Neural-network predictions

We ran an ML model of a dielectric-dependent hybrid + spin-orbit coupling on the La₀.₅Y₀.₅Al₀.₅In₀.₅O₃–AgNbO₃ heterointerface, coherently strained to (001)-oriented SrTiO₃ (remark: this method failed a lab check) and found that its ΔE_c (AgNbO₃ relative to La₀.₅Y₀.₅Al₀.₅In₀.₅O₃) is -3.18 eV.

We ran an ML model of a dielectric-dependent hybrid + spin-orbit coupling on the Sr₀.₅Ba₀.₅HfO₃–SrHfO₃ heterointerface, coherently strained to (001)-oriented Sr₀.₅Pb₀.₅SnO₃ (remark: this method failed a lab check) and found that its ΔE_c (SrHfO₃ relative to Ba₀.₅Sr₀.₅HfO₃) is 0.37 eV.